Learned estimates of DFT results for possibly hypothetical materials.

Be2(BO3)(NO3) in P21, (001) surface, from the bulk band edges | ML-DFT-HSE06 | ionization potential: 9.66 eV
BaMgPoH6Pt in P1 | ML-r2SCAN+rVV10 (remark: without LO-TO splitting) | highest zone-center phonon: 2527 cm-1
BiSc3Se6 in P21/m, Zr_Sc defect | ML-r2SCAN with HSE06 band edges (remark: further charges may be stable) | transition level above valence band (+1/0): 1.60 eV
S3SiZn in C2/c | ML-TASK | predicted band gap: 3.57 eV
CSnZr2 in P63/mmc | ML-PBEsol + spin-orbit coupling | resistivity at 300 K: 16.2 μΩ cm
As3BaCl3F14 in P43212 | ML-r2SCAN+rVV10 | formation energy: -2.39 eV/atom
AuLi18Mg4Na3Zr2 in P4/mmm | ML-DFT-r2SCAN | shear modulus: 9.4 GPa
Cl4CsPu in P21/c | ML-DFT-HSE06 | predicted band gap: 3.39 eV